Surrogate-model predictions for materials that may not exist (not calculations).

Bi(0001) contact to ML SnSe₂ / ML-r2SCAN+rVV10 with HSE06 band edges (remark: this method failed a lab check) / Schottky barrier height for electrons: 0.11 eV
Sn(100) contact to ML SnSe / ML-r2SCAN+rVV10 with HSE06 band edges (remark: this method failed a lab check) / Schottky barrier height for electrons: 0.72 eV
Pd(111) contact to ML ZrS₂ / ML-r2SCAN+rVV10 with HSE06 band edges (remark: this method failed a lab check) / Schottky barrier height for electrons: 0.62 eV
monolayer PdSe2 on Ag(111) / ML-r2SCAN+rVV10 with HSE06 band edges (remark: this method failed a lab check) / Schottky barrier height for electrons: 0.72 eV
Ni(111) contact to ML MoS₂ / ML-r2SCAN+rVV10 with HSE06 band edges (remark: this method failed a lab check) / Schottky barrier height for electrons: 0.77 eV
graphite contact to ML SnS₂ / ML-r2SCAN+rVV10 with HSE06 band edges (remark: this method failed a lab check) / Schottky barrier height for electrons: 0.25 eV
monolayer InSe on TaSe2 / ML-r2SCAN+rVV10 with HSE06 band edges (remark: this method failed a lab check) / Schottky barrier height for electrons: 1.41 eV
Ag(100) contact to ML GaS / ML-r2SCAN+rVV10 with HSE06 band edges (remark: this method failed a lab check) / Schottky barrier height for electrons: 0.45 eV
AuIn₂(111) contact to ML BiOCl / ML-r2SCAN+rVV10 with HSE06 band edges (remark: this method failed a lab check) / Schottky barrier height for electrons: -0.29 eV
Pt(110) contact to ML MoTe₂ / ML-r2SCAN+rVV10 with HSE06 band edges (remark: this method failed a lab check) / Schottky barrier height for electrons: 0.81 eV
monolayer WSSe (S side down) on TiS2 / ML-r2SCAN+rVV10 with HSE06 band edges (remark: this method failed a lab check) / Schottky barrier height for electrons: 1.69 eV
Pb(111) contact to ML MoSi₂N₄ / ML-r2SCAN+rVV10 with HSE06 band edges (remark: this method failed a lab check) / Schottky barrier height for electrons: 0.11 eV
Mo(100) contact to ML phosphorene / ML-r2SCAN+rVV10 with HSE06 band edges (remark: this method failed a lab check) / Schottky barrier height for electrons: 0.83 eV
Ag(100) contact to ML WSe₂ / ML-r2SCAN+rVV10 with HSE06 band edges (remark: this method failed a lab check) / Schottky barrier height for electrons: 0.59 eV
monolayer WSe2 on AuIn2(111) / ML-r2SCAN+rVV10 with HSE06 band edges (remark: this method failed a lab check) / Schottky barrier height for electrons: 0.74 eV
Ti₂CCl₂ contact to ML WSSe (S side down) / ML-r2SCAN+rVV10 with HSE06 band edges (remark: this method failed a lab check) / Schottky barrier height for electrons: 0.72 eV
Cu(110) contact to ML ZrSe₂ / ML-r2SCAN+rVV10 with HSE06 band edges (remark: this method failed a lab check) / Schottky barrier height for electrons: 0.24 eV
monolayer α-In2Se3 (tetrahedral In down) on Mg(0001) / ML-r2SCAN+rVV10 with HSE06 band edges (remark: this method failed a lab check) / Schottky barrier height for electrons: 0.07 eV
Ni(100) contact to ML α-In₂Se₃ (tetrahedral In down) / ML-r2SCAN+rVV10 with HSE06 band edges (remark: this method failed a lab check) / Schottky barrier height for electrons: 0.23 eV
Ru(0001) contact to ML PtSe₂ / ML-r2SCAN+rVV10 with HSE06 band edges (remark: this method failed a lab check) / Schottky barrier height for electrons: 1.13 eV
Cu(100) contact to ML ZrS₃ / ML-r2SCAN+rVV10 with HSE06 band edges (remark: this method failed a lab check) / Schottky barrier height for electrons: 0.25 eV
monolayer Bi2Se3 on TaN(110) / ML-r2SCAN+rVV10 with HSE06 band edges (remark: this method failed a lab check) / Schottky barrier height for electrons: -0.52 eV
Cu(110) contact to ML SnS₂ / ML-r2SCAN+rVV10 with HSE06 band edges (remark: this method failed a lab check) / Schottky barrier height for electrons: 0.56 eV
Pt(110) contact to ML GaS / ML-r2SCAN+rVV10 with HSE06 band edges (remark: this method failed a lab check) / Schottky barrier height for electrons: 1.03 eV
monolayer TiS3 on Pt(110) / ML-r2SCAN+rVV10 with HSE06 band edges (remark: this method failed a lab check) / Schottky barrier height for electrons: 0.23 eV
TiN(100) contact to ML ZrSe₂ / ML-r2SCAN+rVV10 with HSE06 band edges (remark: this method failed a lab check) / Schottky barrier height for electrons: 0.18 eV
CoSi₂(110) contact to ML WSe₂ / ML-r2SCAN+rVV10 with HSE06 band edges (remark: this method failed a lab check) / Schottky barrier height for electrons: 0.86 eV
NiSi₂(111) contact to ML GeSe / ML-r2SCAN+rVV10 with HSE06 band edges (remark: this method failed a lab check) / Schottky barrier height for electrons: 1.02 eV
IrO₂(110) contact to ML SnS₂ / ML-r2SCAN+rVV10 with HSE06 band edges (remark: this method failed a lab check) / Schottky barrier height for electrons: 0.91 eV
Re(101̄0) contact to ML α-In₂Se₃ (octahedral In down) / ML-r2SCAN+rVV10 with HSE06 band edges (remark: this method failed a lab check) / Schottky barrier height for electrons: 0.06 eV
HfSiS contact to ML TiS₃ / ML-r2SCAN+rVV10 with HSE06 band edges (remark: this method failed a lab check) / Schottky barrier height for electrons: 0.30 eV